Predictions of a model fitted to DFT (not simulated directly)

According to ML-r²SCAN, Ca3MgRh2As9 [P63/mmc] has a F_vib(1000 K) of -408 meV per atom.

At the ML-r²SCAN level, InAlO₂ [R3̄m, No. 166] shows a F_vib(1000 K) of -194 meV per atom.

At the ML-r²SCAN level, BaFe4In8 [I4/mmm] shows a F_vib(1000 K) of -480 meV per atom.

According to ML-r²SCAN, LaTiZn2GaO7 [Pnc2] has a F_vib(1000 K) of -237 meV per atom.

At the ML-r²SCAN level, ZnSi₂PN₅ [Cm, No. 8] shows a F_vib(1000 K) of -94 meV per atom.

At the ML-r²SCAN level, W₃Co₂₀B₆ [P3̄m1, No. 164] shows a F_vib(1000 K) of -265 meV per atom.

At the ML-r²SCAN+U level, SrNi₂F₆ [P1̄, No. 2] shows a F_vib(1000 K) of -286 meV per atom.

At the ML-r²SCAN+rVV10 level, Cu₂HgSiTe₄ [I4̄2m, No. 121] shows a F_vib(1000 K) of -479 meV per atom.

According to ML-r²SCAN+rVV10, VOI₃ [C2, No. 5] has a F_vib(1000 K) of -458 meV per atom.

According to ML-r²SCAN, Cr₃Si [Pmmn, No. 59] has a F_vib(1000 K) of -262 meV per atom.

According to ML-r²SCAN, Na5AuF8 [I-4] has a F_vib(1000 K) of -323 meV per atom.

At the ML-r²SCAN+rVV10 level, Bi₃Ge₂S [P3̄m1, No. 164] shows a F_vib(1000 K) of -514 meV per atom.

At the ML-r²SCAN+rVV10 level, Ag₂BeSiTe₄ [I4̄, No. 82] shows a F_vib(1000 K) of -453 meV per atom.

At the ML-r²SCAN+U level, Zr₁₀MnV₃O₂₄ [P2/m, No. 10] shows a F_vib(1000 K) of -203 meV per atom.

At the ML-r²SCAN+rVV10 level, Na₂Al₂OS₃ [C2, No. 5] shows a F_vib(1000 K) of -288 meV per atom.

At the ML-r²SCAN level, Sr₅Ta₄O₁₅ [P3̄c1, No. 165] shows a F_vib(1000 K) of -256 meV per atom.

At the ML-r²SCAN+rVV10 level, KTbS₂ [R3̄m, No. 166] shows a F_vib(1000 K) of -388 meV per atom.

At the ML-r²SCAN level, W₂ReSi₆ [Fmmm, No. 69] shows a F_vib(1000 K) of -255 meV per atom.

At the ML-r²SCAN level, MgSi₆B₆C₅ [P2₁/c, No. 14] shows a F_vib(1000 K) of -68 meV per atom.

At the ML-r²SCAN level, Li₂GeO₂ [Immm, No. 71] shows a F_vib(1000 K) of -197 meV per atom.

At the ML-r²SCAN+U level, SrFe2(SO3)4 [P-1] shows a F_vib(1000 K) of -199 meV per atom.

At the ML-r²SCAN level, Si₃Ni₁₅BC₂ [Immm, No. 71] shows a F_vib(1000 K) of -274 meV per atom.

According to ML-r²SCAN+rVV10, Ga₂Sc₄SeS [Amm2, No. 38] has a F_vib(1000 K) of -351 meV per atom.

At the ML-r²SCAN+U level, Ba₄MnO₅ [I4/m, No. 87] shows a F_vib(1000 K) of -385 meV per atom.

According to ML-r²SCAN, Ru₃GeMo [I4/mcm, No. 140] has a F_vib(1000 K) of -369 meV per atom.

According to ML-r²SCAN, CdLa₂FeO₆ [P2₁/c, No. 14] has a F_vib(1000 K) of -280 meV per atom.

At the ML-r²SCAN level, Hg₃OCl₄ [P2₁3, No. 198] shows a F_vib(1000 K) of -493 meV per atom.

At the ML-r²SCAN+rVV10 level, CsHoS₂ [R3̄m, No. 166] shows a F_vib(1000 K) of -434 meV per atom.

According to ML-r²SCAN, Gd₃BeAlTe₇ [P6₃, No. 173] has a F_vib(1000 K) of -481 meV per atom.

According to ML-r²SCAN, Sb2O5 [Cmcm] has a F_vib(1000 K) of -186 meV per atom.

At the ML-r²SCAN+rVV10 level, Rb2PdI2Cl4 [I4/mmm] shows a F_vib(1000 K) of -525 meV per atom.

At the ML-r²SCAN level, zircon-type TbAsO₄ shows a F_vib(1000 K) of -209 meV per atom.